Estimated by a model fitted to DFT

crystal; theory; remark; separation work [J m⁻²]
P4/nmm ZrS(001) on Pbcn W2C(101); ML-estimated r²SCAN+rVV10; -; 2.54
A15 W(111) on top of K3Bi(10-10); ML-estimated r²SCAN+rVV10; this method failed a lab check: work of separation; 1.38